# Learned estimates of DFT results for real and hypothetical materials

* bismuth-II, dilute Ba impurity: ML-r2SCAN+rVV10 dissolution energy from the elemental solute -1.81 eV